ML-r2SCAN predicts that IrPTe4Y6 (space group No. 156) has a modulus of rigidity of 38 GPa.